Estimated by a model fitted to DFT

Q: What does ML-HSE give for a complex of phosphorus on the indium site and an interstitial iron atom in cubic InP (F-43m, No. 216)?
A: The pair binding energy for neutral pair from neutral constituents (isolated defects minus complex) is 0.88 eV.

Task: estimate the estimated HSE result for a complex of substitutional lanthanum on the silicon site and an interstitial chromium atom in β-Si3N4.
Answer: pair binding energy for La_Si (q = -1) + Cr_i (q = 0) -> (La_Si-Cr_i) (q = -1) (isolated defects minus complex) 0.61 eV